A fitted model's guesses for real and hypothetical materials (not simulated directly).

[ML-r2SCAN+rVV10] Ba10Mo4O3 (I4/mmm): vibrational free energy at 50 K = 21 meV atom⁻¹
[ML-r2SCAN] double perovskite BiLaSr2O6: vibrational free energy at 50 K = 48 meV atom⁻¹
[ML-r2SCAN+rVV10] Mn2TiSr5K2S10 (P2221, no. 17): vibrational free energy at 50 K = 32 meV atom⁻¹
[ML-r2SCAN] Sr3BO3P (P63/mmc, no. 194): vibrational free energy at 50 K = 66 meV atom⁻¹
[ML-r2SCAN+rVV10] Tl4HgBr6 (P4/mnc): vibrational free energy at 50 K = 9 meV atom⁻¹
[ML-r2SCAN] Tl2TiI6O18 (R-3, no. 148): vibrational free energy at 50 K = 59 meV atom⁻¹
[ML-r2SCAN+U] RhS2MnO6 (R3, no. 146): vibrational free energy at 50 K = 78 meV atom⁻¹
[ML-r2SCAN] CaRaPF (P4/nmm): vibrational free energy at 50 K = 30 meV atom⁻¹